Machine-learning estimates, not calculations

With estimated HSE06, we obtain for the W–Cl complex (WAl–ClO) in sapphire (aluminium oxide) (remark: shallow levels aren't counted) a (3+/2+) triple donor level above the valence band of 2.93 eV.

Calculations on B on Si's site next to Sr on Si's site in α-quartz SiO2 [P3221] with surrogate HSE06 (remark: shallow levels aren't counted) yield a (0/−) acceptor level above the valence band of 2.49 eV.

Calculations on Sn on Al's site next to Ta on Al's site in wurtzite AlN [P63mc] with ML-HSE06 (remark: shallow levels aren't counted) yield a (0/−) acceptor level above the valence band of 4.77 eV.

Calculations on the Ta–As complex (TaB–AsB) in cubic boron nitride with surrogate HSE06 (remark: shallow levels aren't counted) yield a (+/0) donor level above the valence band of 4 eV.

With estimated HSE06, we obtain for the Pd–P complex (PdGe–PGe) in germanium-I (remark: shallow levels aren't counted) a (+/0) donor level above the valence band of 0.2 eV.

With ML-predicted HSE06, we obtain for the Cr–vacancy complex (Crᵢ–Va_Si) in silicon-I (remark: shallow levels aren't counted) a (0/−) acceptor level above the valence band of 0.75 eV.

With ML-estimated HSE06, we obtain for F on O's site next to La on Hf's site in monoclinic HfO2 [P21/c] (remark: shallow levels aren't counted) a (+/0) donor level above the valence band of 0.51 eV.

With ML-HSE06, we obtain for C on Se's site next to P on Se's site in 2H-WSe2 [P63/mmc] (remark: shallow levels aren't counted) a (−/2−) double acceptor level above the valence band of 1.05 eV.

Calculations on the Ta–B complex (TaC–BC) in 4H-silicon carbide [P6₃mc] with ML-HSE06 (remark: shallow levels aren't counted) yield a (2+/+) double donor level above the valence band of 0.33 eV.

Calculations on the C–Mg complex (Cᵢ–Mg_Zn) in B4 zinc(II) oxide with surrogate HSE06 (remark: shallow levels aren't counted) yield a (+/0) donor level above the valence band of 1.8 eV.

Calculations on the Fe–Cl complex (FeZr–ClO) in monoclinic zirconium oxide with surrogate HSE06 (remark: shallow levels aren't counted) yield a (+/0) donor level above the valence band of 1.11 eV.

Calculations on the Zr–Lu complex (ZrHf–LuSi) in zircon-type hafnium orthosilicate with ML-predicted HSE06 (remark: shallow levels aren't counted) yield a (−/2−) double acceptor level above the valence band of 6.45 eV.